# Estimates from a network trained on simulations (not first-principles results)

Task: estimate the ML-r2SCAN+rVV10 result for In2Se2Te (C2/m) (T = 300 K).
Answer: κ_lat without phonon-isotope scattering 1.53 W/(m·K)

Q: What does ML-r2SCAN+rVV10 give for Rb2AgPS4 (C2/m)?
A: The lattice contribution to the thermal conductivity at 300 K (directional average, single isotope per element, r2SCAN + BTE) is 0.51 W/(m·K).

Task: estimate the ML-r2SCAN result for B2FeLaO7Zn (R3m) (temperature: 300).
Answer: lattice contribution to the thermal conductivity at 300 K (directional average, single isotope per element, r2SCAN + BTE) 3.5 W/(m·K)

Task: estimate the ML-r2SCAN+rVV10 result for Ag2Cs2Se4Zr (P4_2/mcm) (temperature: 300).
Answer: lattice contribution to the thermal conductivity at 300 K (directional average, single isotope per element, r2SCAN + BTE) 0.79 W/(m·K)

Q: What does ML-r2SCAN+rVV10 give for CsGe4S19Y7 (P2_12_12_1)?
A: The lattice contribution to the thermal conductivity at 300 K (directional average, single isotope per element, r2SCAN + BTE) is 0.70 W/(m·K).

Task: estimate the ML-r2SCAN result for Ga2MgMn3O12V2 (P1) (T = 300 K).
Answer: κ_lat without phonon-isotope scattering 4.2 W/(m·K)

Q: What does ML-r2SCAN give for Sr3Si2O7 (I4/mmm) (at 300 K)?
A: The κ_lat without phonon-isotope scattering is 10.5 W/(m·K).

Q: What does ML-r2SCAN+rVV10 give for Ca3Al2Si4HgP10 (I-42m) (temperature: 300)?
A: The lattice contribution to the thermal conductivity at 300 K (directional average, single isotope per element, r2SCAN + BTE) is 1.40 W/(m·K).

Q: What does ML-r2SCAN+rVV10 give for Cs2Ce2SnS6 (P-1)?
A: The lattice contribution to the thermal conductivity at 300 K (directional average, single isotope per element, r2SCAN + BTE) is 0.85 W/(m·K).

Task: estimate the ML-r2SCAN result for CZGeS (Cu2ZnGeS4) (P-42m) (T = 300 K).
Answer: κ_lat without phonon-isotope scattering 9.8 W/(m·K)

Q: What does ML-r2SCAN+rVV10 give for Ba3TbInS6 (R-3c) (at 300 K)?
A: The κ_lat without phonon-isotope scattering is 2.05 W/(m·K).

Task: estimate the ML-r2SCAN+rVV10 result for diholmium tritelluride (Ho2Te3) (Fddd) (T = 300 K).
Answer: κ_lat without phonon-isotope scattering 2.60 W/(m·K)

Q: What does ML-r2SCAN+U give for F4GaTl (P2_1/c) (T = 300 K)?
A: The κ_lat without phonon-isotope scattering is 0.85 W/(m·K).

Task: estimate the ML-r2SCAN result for Al3Cd3NbO14Ti2 (P321) (T = 300 K).
Answer: κ_lat without phonon-isotope scattering 2.19 W/(m·K)

Q: What does ML-r2SCAN give for AlAs3(PO4)6 (R3) (at 300 K)?
A: The κ_lat without phonon-isotope scattering is 2.34 W/(m·K).

Task: estimate the ML-r2SCAN result for Ba2AuAs (R3m).
Answer: lattice contribution to the thermal conductivity at 300 K (directional average, single isotope per element, r2SCAN + BTE) 1.11 W/(m·K)

Q: What does ML-r2SCAN give for Mg3O8Ta2 (C2/m)?
A: The lattice contribution to the thermal conductivity at 300 K (directional average, single isotope per element, r2SCAN + BTE) is 10.5 W/(m·K).

Q: What does ML-r2SCAN give for C14H19NO3 (Cm) (T = 300 K)?
A: The κ_lat without phonon-isotope scattering is 1.43 W/(m·K).

Task: estimate the ML-r2SCAN result for Ba2MnTiO6 (R3m).
Answer: lattice contribution to the thermal conductivity at 300 K (directional average, single isotope per element, r2SCAN + BTE) 6.5 W/(m·K)

Q: What does ML-r2SCAN give for Sc6Zn3SnGe2N12 (Iba2) (temperature: 300)?
A: The lattice contribution to the thermal conductivity at 300 K (directional average, single isotope per element, r2SCAN + BTE) is 15.4 W/(m·K).

Q: What does ML-r2SCAN give for AlBGeO6Sr (P2_1/c)?
A: The lattice contribution to the thermal conductivity at 300 K (directional average, single isotope per element, r2SCAN + BTE) is 4.5 W/(m·K).

Q: What does ML-r2SCAN give for Bi6In3O6ScTe9 (P2_12_12) (temperature: 300)?
A: The lattice contribution to the thermal conductivity at 300 K (directional average, single isotope per element, r2SCAN + BTE) is 0.86 W/(m·K).

Task: estimate the ML-r2SCAN+rVV10 result for BeHg2Se3 (Cc).
Answer: lattice contribution to the thermal conductivity at 300 K (directional average, single isotope per element, r2SCAN + BTE) 0.57 W/(m·K)

Task: estimate the ML-r2SCAN result for Ba4GeN4 (P2_1/c).
Answer: lattice contribution to the thermal conductivity at 300 K (directional average, single isotope per element, r2SCAN + BTE) 0.97 W/(m·K)